Approximate values from a learned model (not first-principles results)

| compound | method | remark | work of separation [J/m²] |
|---|---|---|---|
| Ni(001) on TiSi2(111) (C49 structure) | ML-r²SCAN+rVV10 | this method failed a lab check | 4.26 |